Predictions of a model fitted to DFT for known or invented materials:

SnZnFe2 [No. 51]
functional: ML-DFT (r2SCAN)
shear modulus: 44 GPa